Estimates for ideal, clean interfaces

| formula | theory | remark | work of separation [J/m²] |
|---|---|---|---|
| Mo2B(001) deposited on LiTl(100) | ML-predicted r2SCAN+rVV10 | - | 2.27 |
| Pm-3m TiIr3(110) on Im-3m Cr(100) | ML-predicted r2SCAN+rVV10 | - | 5.05 |
| Cr2AlC(0001) deposited on Mg2V2O7(001) | ML-predicted r2SCAN+rVV10 | this method failed a lab check: work of separation | 1.93 |
| R3m NiS(11-20) on P6/mmm YSi2(10-10) | ML-predicted r2SCAN+rVV10 | - | 1.94 |
| BaSe(100) deposited on BaSnO3(100) | ML-predicted r2SCAN+rVV10 | - | 0.87 |
| Lu(10-10) deposited on KLaO2(10-14) | ML-predicted r2SCAN+rVV10 | this method failed a lab check: work of separation | 1.05 |
| ScAl3(111) deposited on trigonal GeO2(10-10) | ML-predicted r2SCAN+rVV10 | this method failed a lab check: work of separation | 2.91 |
| TiSi2(111) (Fddd) deposited on Ti2O(01-11) | ML-predicted r2SCAN+rVV10 | - | 2.8 |
| Pa(110) deposited on BiOI(001) | ML-predicted r2SCAN+rVV10 | this method failed a lab check: work of separation | 0.89 |
| Ag(111) on a zinc blende-type BN(110) substrate | ML-predicted r2SCAN+rVV10 | this method failed its lab check | 0.94 |
| P4/mbm Hf3Si2(100) on Fm-3m TaC(100) | ML-predicted r2SCAN+rVV10 | - | 2.83 |
| β-W(110) deposited on Cu2ZnSiTe4(110) | ML-predicted r2SCAN+rVV10 | this method failed a lab check: work of separation | 2.54 |
| Pnma SrRuO3(010) on Pnma Na2S5(001) | ML-predicted r2SCAN+rVV10 | this method failed a lab check: work of separation | 0.98 |
| bcc W(100) deposited on LaNbO4(110) | ML-predicted r2SCAN+rVV10 | this method failed a lab check: work of separation | 1.75 |
| cubic CuI(100) deposited on tetragonal GeO2(100) | ML-predicted r2SCAN+rVV10 | - | 0.37 |
| SrSn2As2(0001) deposited on Ni3Ge(100) | ML-predicted r2SCAN+rVV10 | - | 2.27 |
| Bi(0001) deposited on Ta(100) | ML-predicted r2SCAN+rVV10 | - | 2.13 |
| Pd4S(001) deposited on Bi2SiO5(110) | ML-predicted r2SCAN+rVV10 | this method failed a lab check: work of separation | 1.3 |
| NbP(103) deposited on TaC(100) | ML-predicted r2SCAN+rVV10 | - | 1.59 |
| Ir(001) on a TaN-terminated Ta2N(11−21) substrate | ML-predicted r2SCAN+rVV10 | this method has passed no lab check, and failed one on pairs that react | 6.02 |
| Nb3Te(100) deposited on In(110) | ML-predicted r2SCAN+rVV10 | - | 2.4 |
| ScAs(100) deposited on SnF3(100) | ML-predicted r2SCAN+rVV10 | this method failed a lab check: work of separation | 0.74 |
| HoHg(100) deposited on Ti3O(0001) | ML-predicted r2SCAN+rVV10 | - | 3.29 |
| CuPd(110) on a LaInO3(100) substrate | ML-predicted r2SCAN+rVV10 | this method failed a lab check: a work of adhesion's change between two substrates | 1.49 |
| RuAl(110) on TiAl-ended Ti3AlC(001) (antiperovskite structure) | ML-predicted r2SCAN+rVV10 | this method has passed no lab check, and failed one on pairs that react | 3.93 |
| hexagonal Co(0001) deposited on TiGe2(001) | ML-predicted r2SCAN+rVV10 | - | 3.83 |
| ThRh3(100) deposited on NdSe2(100) | ML-predicted r2SCAN+rVV10 | this method failed a lab check: work of separation | 2.88 |
| Pm-3n Nb3Ge(111) on C2/m NbSb2(10-1) | ML-predicted r2SCAN+rVV10 | - | 2.48 |
| CoPt(100) deposited on BaPd(111) | ML-predicted r2SCAN+rVV10 | - | 2.6 |
| Cu3NbS4(110) deposited on Ga2Se3(010) | ML-predicted r2SCAN+rVV10 | - | 0.75 |
| NiGe(101) deposited on CoGa(110) | ML-predicted r2SCAN+rVV10 | - | 2.84 |
| Cmcm CaAg(001) on Fm-3m Rh(111) | ML-predicted r2SCAN+rVV10 | - | 2.8 |